Estimates, from a fitted model

# ML-estimated band gap [eV]; ML-estimated melting point [K]; ML-estimated thermal conductivity [W/(cm K)]
calcium sodium vanadium oxide (CaNa2V2O7): 3.22, 1127, 0.0227
Sr2.6Ca0.4As2O8: 5.13, 1753, 0.0186
CoFe0.3Ni0.7O2 [Fm-3m]: 2.67, 1753, 0.072
Al4GeC4 [P63mc, hexagonal]: 2.27, 1856, 0.121
BaHgSi0.5Ge0.5Te4: 1.29, 1006, 0.00437
KPPb0.25Fe0.75S4 [Pnma]: 1.74, 964, 0.0111
vanadium palladium sulfide (V2PdS5): 0.49, 1232, 0.0470
FeSi3.2P0.8: 0.81, 1419, 0.097
LaSc0.5Y0.5O3: 5.53, 2568, 0.0261
KLaSiSe4 [P21/c, monoclinic]: 2.92, 1242, 0.0092
Gd3Ge4.98Si0.02N9O: 3.32, 1797, 0.054
cesium yttrium aluminum selenide (CsY0.97Al0.03Se2): 3.09, 1690, 0.0148
potassium antimonide (K2Sb): 0.76, 973, 0.0097
yttrium aluminum oxide (Y0.06Al1.94O3): 8.26, 2086, 0.123
Sm2.4Gd1.6N2O3: 2.30, 2106, 0.0227
barium strontium tantalum selenide (Ba0.2Sr0.3TaSe3): 0.86, 1399, 0.0091
Cs2MnO2: 2.61, 1090, 0.0108
Cs3Sb2Br6.3I2.7: 2.27, 878, 0.00279
thallium aluminum yttrium telluride (Tl2AlYTe4): 1.08, 1220, 0.00454
BaCoSeO: 1.27, 1605, 0.0195
La3WBr3O6: 3.58, 1674, 0.0141
KTm0.2Y0.8Te2: 2.35, 1553, 0.0166
Rb2Ag2Sn0.1Ge0.9S4 [C2/c, monoclinic]: 2.74, 1009, 0.00466
VFe2H7C5NO9: 2.66, 735, 0.0248